Zn16OTe8S7 (I-4) by ML-HSEsol -> predicted E_gap 1.88 eV
amorphous Bi43La35Zr22 oxide by ML-r²SCAN (remark: a learned potential made the glass) -> low-frequency dielectric constant 23.8
CoGaAl (Imma), neutral Ga vacancy, Ga-rich by ML-r²SCAN -> formation energy E_f 1.77 eV
Tc2CuO8 (P-1) by ML-r2SCAN+U+rVV10 -> bulk modulus K 25.7 GPa
NiZn/Ge(100) Schottky contact by ML-r2SCAN with HSE06 band edges (remark: this method failed a lab check) -> electron barrier height 0.53 eV
Fe2BaO4 (Cc) by ML-r2SCAN+U, with HSE06's ε∞ -> low-frequency dielectric constant 12.3
α-ZnAl2S4(110) contacted by hexagonal CrSb(0001) by ML-r2SCAN+rVV10 with HSE06 band edges (remark: this method failed a lab check) -> electron barrier height 0.93 eV
CsAlCr2O8 (P-3m1) by ML-GW (G0W0@r2SCAN) -> predicted E_gap 5.09 eV